Machine-learning estimates for real and hypothetical materials:

ML-r2SCAN run on monoclinic TaPdPt4 (C2/m, #12), neutral tantalum monovacancy, in the tantalum-rich limit finished: E_form = 4.13 eV
ML-r²SCAN+rVV10 run on triclinic K4Li2Zr3Ag6S12 (P-1, #2), neutral sulfur monovacancy, in the sulfur-rich limit finished: E_form = 2.25 eV
ML-r2SCAN run on rhombohedral KGa(CO3)2 (R-3, #148), neutral oxygen monovacancy, in the oxygen-rich limit finished: E_form = 4.31 eV
ML-r2SCAN run on tetragonal Ti4N4IBr3 (P4mm, #99), neutral nitrogen monovacancy, in the nitrogen-rich limit finished: E_form = 2.87 eV
ML-r2SCAN run on Lu2HgMnO6 (P21/c), neutral O vacancy, O-rich finished: E_form = 2.86 eV
ML-r2SCAN run on SrCa7Si16Sb14P2 (I4/mmm), neutral Si vacancy, Si-rich finished: E_form = 0.18 eV
ML-PBEsol run on cubic Ca8Ag4Ga3Y (Pm-3m, #221), neutral gallium monovacancy, in the gallium-rich limit finished: E_form = 1.33 eV
ML-r2SCAN run on YSiBO5 (P31), neutral O vacancy, O-rich finished: E_form = 5.84 eV
ML-r²SCAN+U run on triclinic TiTaSbO6 (P-1, #2), neutral oxygen monovacancy, in the oxygen-rich limit finished: E_form = 4.71 eV
ML-r2SCAN run on monoclinic Ce2InV (C2/c, #15), neutral cerium monovacancy, in the cerium-rich limit finished: E_form = 1.96 eV
ML-r²SCAN+rVV10 run on tetragonal Mg2Cr2Bi2PbS9 (P4212, #90), neutral bismuth monovacancy, in the bismuth-rich limit finished: E_form = 2.12 eV
ML-HSE06+D3 run on CsHgAsS3 (P21/c), neutral S vacancy, S-rich finished: E_form = 1.22 eV